Machine-learning estimates, not calculations

| formula | theory | remark | work of interfacial separation [J m-2] |
|---|---|---|---|
| PrPt₂ (110) deposited on B₆O (01-12) | ML-predicted r2SCAN+rVV10 | this method failed a lab check: work of separation | 3.1 |
| TaC (100) deposited on CoSn₂ (100) | ML-predicted r2SCAN+rVV10 | - | 1.3 |
| Pm-3m ScPd3(100) on R3m KBrO3(11-20) | ML-predicted r2SCAN+rVV10 | this method failed a lab check: work of separation | 3.9 |
| ScN (100) deposited on SiO₂ (100) (P4₁2₁2) | ML-predicted r2SCAN+rVV10 | - | 2.2 |
| LiGa (100) deposited on CdSnAs₂ (100) | ML-predicted r2SCAN+rVV10 | this method failed a lab check: work of separation | 1.4 |
| Al (100) deposited on TiSb₂ (110) | ML-predicted r2SCAN+rVV10 | - | 1.8 |
| YIr₂ (110) deposited on ZrCoBi (110) | ML-predicted r2SCAN+rVV10 | this method failed a lab check: work of separation | 3.3 |
| LaRu₂ (110) deposited on Bi₂OS₂ (001) | ML-predicted r2SCAN+rVV10 | this method failed a lab check: work of separation | 2.3 |
| Th (100) deposited on SrIn₂O₄ (001) | ML-predicted r2SCAN+rVV10 | this method failed a lab check: work of separation | 3.2 |
| LaSn₃ (110) deposited on SnSe (100) (Pnma) | ML-predicted r2SCAN+rVV10 | this method failed a lab check: work of separation | 0.8 |
| Fe₂B (101) deposited on Ba₃Nb₂O₈ (01-12) | ML-predicted r2SCAN+rVV10 | this method failed a lab check: work of separation | 0.7 |
| Ni₃Sn₄ (001) deposited on MoB₂ (10-11) | ML-predicted r2SCAN+rVV10 | - | 3.3 |